Task: estimate the ML-PBEsol+U result for orthorhombic Ba₄Mg₃Ni₃O₁₀ (Cmmm).
Answer: total (electronic + ionic) dielectric constant 17.6